These calculated values have been blurred a little, so none is exact

According to approximate HSE06, In in place of one Si atom next to an O atom at an interstitial site in diamond cubic Si has a binding energy of the pair in charge state -1 of -0.06 eV.
At the approximate HSE06 level, a single Al atom replacing Hf directly beside one Ta atom in place of a host Hf atom in polar orthorhombic HfO2 (Pca21) (remark: some electrons of Al_Hf–Ta_Hf(-3) may be the host's own) shows a binding energy (positive if they attract) (Al_Hf(-1) + Ta_Hf(-2) → Al_Hf–Ta_Hf(-3)) of -0.23 eV.
At the approximate HSE06 level, substitutional nitrogen on the oxygen sublattice paired with a gallium vacancy in beta-Ga2O3 (remark: N_O–v_Ga can rearrange into a lower defect; v_Ga can rearrange into a lower defect) shows a E_B (neutral) of 2.81 eV.
At the approximate HSE06 level, a nearest-neighbor pair of an O atom at an interstitial site and C replacing an Al atom in α-Al2O3 (remark: the host may rearrange around C_Al–O_i(+3)) shows a binding energy (positive if they attract) (C_Al(+2) + O_i(+1) → C_Al–O_i(+3)) of 1.42 eV.
According to approximate HSE06, C on Si's site next to Cl on C's site in 4H-SiC (remark: C_Si–Cl_C can rearrange into a lower defect) has a binding energy (attraction positive) for C_Si(0) + Cl_C(+1) → C_Si–Cl_C(+1) of 2.69 eV.
At the approximate HSE06 level, Al on Zr's site next to Mg on Zr's site in monoclinic ZrO2 (P21/c) shows a complex binding energy for total charge -3 of -0.08 eV.
At the approximate HSE06 level, Ge on Y's site next to a vacancy of O in bixbyite Y2O3 shows a binding energy (positive if they attract) (Ge_Y(+1) + v_O(+2) → Ge_Y–v_O(+3)) of 0.71 eV.
At the approximate HSE06 level, a nearest-neighbor pair of a H interstitial and Y in place of one Ge atom in quartz-type GeO2 (remark: Y_Ge can rearrange into a lower defect) shows a binding energy for all-neutral constituents of 4.41 eV.